Machine-learned estimates follow: all values approximate what the named method would give, and none is a calculation or measurement. Some random noise has been added.

Our ML-estimated HSE estimate of the binding energy (positive if they attract) (between neutral defects) for the Co interstitial neighboring the Ti interstitial (Coᵢ–Tiᵢ) in diamond-cubic Ge (Fd3̄m, #227) is about 1.5 eV.
Next is the Zr_Si–Li_i center in zinc-blende SiGe (long-range-ordered alloy), where ML-estimated HSE puts the E_bind for neutral defects (> 0 is attractive) at 0.9 eV.
The ML-estimated HSE value of the cluster binding energy (isolated neutral vacancy and dopants minus the neutral cluster) for a single Mg3NV defect in diamond-cubic Ge (Fd-3m) is about 3.69 eV.
Turning to an interface between AuAl2 (fluorite type) and Si(001) containing Be at a site normally held by Si (remark: an idealized interface), the ML-estimated r²SCAN dopant segregation energy (positive if the dopant prefers the semiconductor interior to every interface site) amounts to -1.43 eV.
For Os(0001)/MoN(10-10) (δ-MoN structure) with B at a coverage of 0.80 ML between film and substrate (remark: this method has passed no lab check, and failed one on pairs that react), ML-estimated r2SCAN+rVV10 gives the relaxed separation energy per unit area as about 3.6 J m⁻².
The entry for the Sn(100)/SrO(110) (rock salt structure) junction incorporating 3.6e14 B atoms per square centimetre (remark: this method failed a lab check: a work of adhesion's change between two substrates) records the ML-estimated r2SCAN+rVV10 relaxed film-substrate work of separation as 1.19 J m⁻².
If ML-estimated HSE is used for the Cu interstitial adjacent to the Mo interstitial in zinc-blende GaAs (F-43m), the resulting binding energy (positive if they attract) (between neutral defects) is 0.6 eV.
The ML-estimated HSE E_bind (isolated defects minus complex) for neutral pair from neutral constituents for Pt on Si's site next to interstitial Pd in 3C-SiC (F-43m) is 2.6 eV.
The E_bind (neutral pair from neutral constituents, positive if bound) for the boron-chlorine pair (B_C–Cl_C) in diamond (carbon), according to ML-estimated HSE, is 8.1 eV.
Note on diamond cubic Si (Fd-3m) containing the Li_i defect attached to the Be2V cluster (remark: all defects neutral): incremental interstitial binding energy with ML-estimated HSE is 1.8 eV.
For the niobium-scandium pair (Nb_i–Sc_B) in zinc-blende boron arsenide, the ML-estimated HSE binding energy of the complex for neutral pair from neutral constituents (energy cost of separating the pair) is 2.2 eV.
With the ML-estimated HSE functional, the binding energy (positive if they attract) (between neutral defects) for the V_O–S_i center in alpha-Al2O3 (No. 167) works out to 11.2 eV.
The table lists the ML-estimated r2SCAN+rVV10 interfacial work of separation for an overlayer of Pd(001) on MoO2(-101) (tugarinovite structure) with 0.55 ML of Cl at the buried interface (remark: this method has passed no lab check, and failed one on pairs that react) as 0.5 J m⁻².
In this work, the minimum segregation energy (interface minus semiconductor interior, at the most favourable site) for the Al_i defect where Gd3Si5 meets Si(110) (remark: an idealized interface) at the ML-estimated r²SCAN level is -2.8 eV.
For the total complex binding energy (summed formation energies of the neutral constituents minus that of the neutral cluster) of a single PTe3V defect in α-Ge, ML-estimated HSE yields 8.6 eV.
Evaluating the complex binding energy (neutral defects, isolated defects minus complex) for a Ta_i-B_i pair in hexagonal La2O3 (P-3m1, trigonal) with ML-estimated HSE gives about 2.13 eV.
Note on diamond-cubic germanium (No. 227) containing the Ag interstitial attached to a vacancy with four Sn on neighbouring lattice sites (remark: all defects neutral): interstitial trapping energy with ML-estimated HSE is 2.1 eV.
Q: What is the ML-estimated HSE binding energy (positive if they attract) (between neutral defects) for a nearest-neighbor H_O–Cuᵢ pair in bromellite (beryllium monoxide)? A: 5.89 eV.
